Properties predicted by machine learning for materials that may not exist (not simulated directly)

Calculations on C12H26N6O8 (space group P-3m1) with ML-r2SCAN+rVV10 yield a predicted slope of the minimum direct gap vs. ln(V/V0) of 0.18 eV.
With ML-r2SCAN+rVV10, we obtain for triclinic ZnIn₂Se₂S₂ (space group P1) a predicted slope of the minimum direct gap vs. ln(V/V0) of -1.26 eV.